Estimated by a model fitted to DFT

Calculations on the Pnma MgB₄ (101)/F-43m BP (100) interface with ML-estimated r²SCAN+rVV10 yield a work of separation of 3.33 J/m².